Surrogate-model predictions for real and hypothetical materials.

ML-DFT-r2SCAN gives a-SiO₂/a-HfO₂ (oxide layer: 75% Tl + 25% Be) (remark: a learned potential made the glass; this method failed a lab check; the HfO2 is largely crystalline) a Vth change of -1.03 V.

ML-DFT-r2SCAN gives a-SiO₂/a-HfO₂ (oxide layer: 50% Nd + 50% Y) (remark: a learned potential made the glass; this method failed a lab check; the HfO2 is largely crystalline) a Vth change of -0.50 V.

ML-DFT-r2SCAN predicts that amorphous SiO2/HfO2 with an oxide layer of 50% In and 50% Rb (remark: a learned potential made the glass; this method failed a lab check; the HfO2 is largely crystalline) has a Vth change of -1.20 V.

ML-DFT-r2SCAN predicts that a-SiO₂/a-HfO₂ (oxide layer: 50% Cs + 50% Ti) (remark: a learned potential made the glass; this method failed a lab check; the HfO2 is largely crystalline) has a Vth change of -1.13 V.

ML-DFT-r2SCAN gives a-SiO₂/a-HfO₂ (oxide layer: 50% La + 50% Mo) (remark: a learned potential made the glass; this method failed a lab check; the HfO2 is largely crystalline) a Vth change of -0.44 V.

ML-DFT-r2SCAN predicts that a-SiO₂/a-HfO₂ (oxide layer: 75% Tb + 25% Sm) (remark: a learned potential made the glass; this method failed a lab check; the HfO2 is largely crystalline) has a Vth change of -0.44 V.

ML-DFT-r2SCAN gives a-SiO₂/TiO_x/a-HfO₂ (10.9×10¹⁴ Ti atoms/cm² in the interlayer) (remark: a learned potential made the glass; this method failed a lab check; the HfO2 is largely crystalline) a Vth change of -0.09 V.

ML-DFT-r2SCAN gives the a-SiO₂/a-HfO₂ interface with PO_x interlayer (remark: a learned potential made the glass; this method failed a lab check; the HfO2 is largely crystalline) a Vth change of -0.48 V.